# A fitted model's guesses for real and hypothetical materials (not calculations)

| compound | space group | system | method | remark | result |
|---|---|---|---|---|---|
| Ca4La9Ir6Pd | No. 97 | - | ML-DFT (r2SCAN) | - | Im ε_inter at ħω = 5 eV 6.97 |
| Gd2Ni2In | Cmmm | - | ML-DFT (r2SCAN) | - | elastic stiffness C44 43.4 GPa |
| RbHf2Br9 | No. 13 | - | ML-r²SCAN and r²SCAN+rVV10 | - | electronic polarizability αe 42.6 Å³ per formula unit |
| La3S4 contact on Si (111), with Pt segregated at the interface | - | - | ML-r²SCAN with HSE06 band edges | this method failed a lab check | ΦBp 0.77 eV |
| Sc2W3O12 | No. 60 | Mg at the Sc position (Mg_{Sc}) | ML-hybrid DFT (HSE06) | further charges may be stable | Ec − ε(0/−) 4.60 eV |
| CuOsGe | P4/nmm | - | ML-DFT (r2SCAN) | - | bulk modulus 202 GPa |
| Ru4In3B2 | No. 123 | - | ML-DFT (r2SCAN) | - | phonon band center 233 1/cm |
| HfHTeCl | R3m | - | ML-r²SCAN with spin–orbit coupling | - | conduction-band spin splitting Δc 85.2 meV |